Estimates for ideal, clean interfaces

| compound | theory | remark | interfacial work of separation [J m-2] |
|---|---|---|---|
| hexagonal Ru (0001)/trigonal HfTe₂ (0001) | ML-estimated r2SCAN+rVV10 | - | 1.32 |
| Hf (0001)/Sr-terminated SrZrO₃ (101) (orthorhombic perovskite structure) interface | ML-estimated r2SCAN+rVV10 | this method failed a lab check: a work of adhesion's change between two substrates | 1.4 |
| tetragonal CuBSe₂ (101)/orthorhombic BaSiN₂ (010) | ML-estimated r2SCAN+rVV10 | - | 0.57 |
| orthorhombic CoB (110)/cubic LaS (100) | ML-estimated r2SCAN+rVV10 | - | 2.5 |
| tetragonal TaO₂ (110)/orthorhombic Bi₂TeO₆ (110) | ML-estimated r2SCAN+rVV10 | this method failed a lab check: work of separation | 2.64 |
| Pm-3m LaCd(100) on C2/m CoGe(100) | ML-estimated r2SCAN+rVV10 | - | 3.08 |
| bcc W (110)/cubic TiRu (111) | ML-estimated r2SCAN+rVV10 | - | 4.96 |
| rock-salt NdSb (100)/tetragonal YB₄ (001) | ML-estimated r2SCAN+rVV10 | - | 2.01 |
| hexagonal WC (11-20)/hexagonal MnAs (10-10) | ML-estimated r2SCAN+rVV10 | - | 2.21 |
| La (111)/TaN-terminated TaN (11−21) (ε-TaN structure) interface | ML-estimated r2SCAN+rVV10 | this method has passed no lab check, and failed one on pairs that react | 2.78 |
| orthorhombic CrB (010)/WC-type ZrTe (11-20) | ML-estimated r2SCAN+rVV10 | - | 2.66 |
| rhombohedral CuAlO₂ (01-12)/tetragonal HfO₂ (001) | ML-estimated r2SCAN+rVV10 | - | 0.96 |
| monoclinic MoO₂ (010)/AlB2-type YSi₂ (10-10) | ML-estimated r2SCAN+rVV10 | - | 1.94 |
| tetragonal WSi₂ (110)/rhombohedral Al₄C₃ (0001) | ML-estimated r2SCAN+rVV10 | this method failed a lab check: work of separation | 1.49 |
| hexagonal NbN (10-10)/tetragonal MoSi₂ (101) | ML-estimated r2SCAN+rVV10 | - | 2.54 |
| MAX-phase Ti₂GaN (0001)/rhombohedral MgCN₂ (01-12) | ML-estimated r2SCAN+rVV10 | this method failed a lab check: work of separation | 1.56 |
| fcc Al (110)/L12 ThRh₃ (100) | ML-estimated r2SCAN+rVV10 | - | 5.62 |
| β-W (110)/trigonal BeF₂ (10-10) | ML-estimated r2SCAN+rVV10 | this method failed a lab check: work of separation | 0.97 |
| hcp Os (0001)/tetragonal W₂B (211) | ML-estimated r2SCAN+rVV10 | - | 5.87 |
| Y(0001) on TiSi2(001) (C54 structure) | ML-estimated r2SCAN+rVV10 | this method has passed no lab check, and failed one on pairs that react | 2.86 |
| orthorhombic IrSi (011)/rhombohedral KYS₂ (0001) | ML-estimated r2SCAN+rVV10 | this method failed a lab check: work of separation | 0.41 |
| hexagonal Ru (10-10)/tetragonal Li₂CN₂ (101) | ML-estimated r2SCAN+rVV10 | this method failed a lab check: work of separation | 0.95 |
| cubic TaN (100)/cubic NbO (100) | ML-estimated r2SCAN+rVV10 | - | 4.11 |
| Fm-3m Li3Sb(110) on I4/mmm Sr2ZnN2(001) | ML-estimated r2SCAN+rVV10 | - | 0.68 |